Learned estimates of DFT results for real and hypothetical materials.

| Formula | Symmetry | Theory | K$_0$ [GPa] |
|---|---|---|---|
| orthorhombic Gd$_2$Nb$_2$AlPt | Pma2 | ML-r2SCAN | 103 |
| triclinic MgTa$_2$Al$_3$PW$_2$O$_{15}$ | P$\bar{1}$ | ML-r2SCAN+rVV10 | 219 |
| BaTiS3 | Cc | ML-r2SCAN | 41 |
| hexagonal Er$_3$NiGaS$_7$ | P6$_3$ | ML-r2SCAN | 69 |
| monoclinic Sr$_2$Cs$_3$Sb$_2$ | C2/m | ML-r2SCAN | 13 |
| orthorhombic Lu$_2$SnS$_5$ | Imm2 | ML-r2SCAN | 41 |
| Hf3Au4Sn4 | R3 | ML-r2SCAN | 110 |
| Cs3Cr4Fe8Te8S4 | Pmmm | ML-r2SCAN+rVV10 | 31 |
| monoclinic SiBiO$_3$ | P2$_1$/m | ML-r2SCAN+U | 65 |
| La2TiSb2Pd4O18 | P-31c | ML-r2SCAN | 144 |
| VCoRu3Al3 | R-3m | ML-r2SCAN | 225 |
| MgGa2SO3 | P-4m2 | ML-r2SCAN | 132 |